Machine-learning estimates, not calculations

Crystal & Theory & Remark & Work per unit area to separate the interface into two free surfaces [J m-2] \\
\hline
hexagonal Ti(0001)/cubic AlAs(111)A & ML-estimated r²SCAN+rVV10 & this method failed a lab check: work of separation & 2.8 \\
fluorite-type PtIn$_{2}$(111)/trigonal Sm$_{2}$O$_{2}$S(01$\bar{1}$1) & ML-estimated r²SCAN+rVV10 & this method failed a lab check: work of separation & 0.7 \\
rhombohedral Ni$_{3}$S$_{2}$(10$\bar{1}$1)/oP$_{10}$-CrB$_{4}$(101) & ML-estimated r²SCAN+rVV10 & - & 2.7 \\
I4/mmm In(101) on Pnma Na2S5(110) & ML-estimated r²SCAN+rVV10 & this method failed a lab check: work of separation & 0.4 \\